| Compound | Symmetry | Method | Absorption of a small sphere in water (700 to 1350 nm) [μm²/μm³] |
|---|---|---|---|
| cubic Sc$_2$InCo | No. 225 | ML-r2SCAN | 6.7 |
| rhombohedral Mg$_9$Al$_4$Sb$_3$Pt$_6$ | No. 166 | ML-r2SCAN | 5.7 |
| tetragonal Ir$_2$TaGa | No. 123 | ML-r2SCAN | 7.6 |
| tetragonal YRh$_2$IrC | No. 123 | ML-r2SCAN | 3.8 |
| tetragonal Cr$_3$Ni$_2$ | No. 139 | ML-r2SCAN | 3.7 |
| tetragonal W$_3$Ir | No. 115 | ML-r2SCAN | 3.7 |
| trigonal LiY$_3$Zn$_2$ | No. 164 | ML-r2SCAN | 7.1 |
| orthorhombic ZrPt$_6$Cu$_5$ | No. 65 | ML-r2SCAN | 4.8 |
| tetragonal CuTi$_2$Ga$_2$ | No. 127 | ML-r2SCAN | 4.5 |
| hexagonal LaNb$_6$Ga$_6$ | No. 191 | ML-r2SCAN | 4.4 |
| Ru15IrSi16 | Fm-3m | ML-r2SCAN | 10 |
| cubic YSb | No. 221 | ML-r2SCAN+rVV10 | 10 |
| orthorhombic AlPO | No. 62 | ML-r2SCAN+rVV10 | 2.9 |
| Zr9Cu9Sn3Pt4 | Fd-3m | ML-r2SCAN | 4.6 |
| tetragonal Ni$_2$Ag$_4$AlSn$_3$ | No. 115 | ML-r2SCAN | 4.8 |
| Ba2AgZn4Ge3 | P-4m2 | ML-r2SCAN | 6.1 |
| tetragonal Ba$_2$TiIr$_4$In$_3$ | No. 115 | ML-r2SCAN | 5.2 |
| Ge2SbP | I4mm | ML-r2SCAN+rVV10 | 2.9 |
| Pr2Pd3AgGe4 | P-4m2 | ML-r2SCAN | 6.6 |
| rhombohedral YbGeSi | No. 166 | ML-r2SCAN | 6.3 |
| cubic MgRuSb | No. 216 | ML-r2SCAN | 8.2 |
| tetragonal HfAuGe$_2$ | No. 129 | ML-r2SCAN | 4.0 |
| rhombohedral ordered Ba$_{0.25}$Ca$_{0.75}$Mg$_2$ | No. 160 | ML-r2SCAN | 3.0 |
| tetragonal Zr$_2$Al$_6$Cu$_3$Pd$_3$ | No. 131 | ML-r2SCAN | 5.3 |